Estimated by a model fitted to DFT

cubic Cu (111)/cubic Ra (110) interface; ML-predicted r2SCAN+rVV10; separation work 1.77 J/m2
cubic Th (100)/cubic V3Si (100) interface; ML-predicted r2SCAN+rVV10; separation work 3.2 J/m2
hexagonal Lu (0001)/orthorhombic BaI2 (001) interface; ML-predicted r2SCAN+rVV10 (remark: this method failed a lab check: work of separation); separation work 0.88 J/m2
monoclinic Nb6C5 (11-1)/hexagonal Ta4AlC3 (0001) interface; ML-predicted r2SCAN+rVV10; separation work 3.97 J/m2
rhombohedral Bi (01-15)/tetragonal Mo2N (101) interface; ML-predicted r2SCAN+rVV10; separation work 2.59 J/m2
hexagonal Ru (10-10)/rhombohedral LiPb (01-12) interface; ML-predicted r2SCAN+rVV10; separation work 2.63 J/m2
hexagonal TaB2 (10-11)/tetragonal PaAs2 (001) interface; ML-predicted r2SCAN+rVV10; separation work 1.61 J/m2
P63/mmc Ti2AlN(10-10) on P63/mcm Ti5Si3(10-11); ML-predicted r2SCAN+rVV10; separation work 2.52 J/m2